Predictions of a model fitted to DFT for materials that may not exist:

hexagonal ZrB₂(112̄0) on top of orthorhombic Nb₅B₆(010) was studied in ML-r2SCAN+rVV10 (remark: this method failed a lab check), where its ideal work of separation equals 5.3 J/m².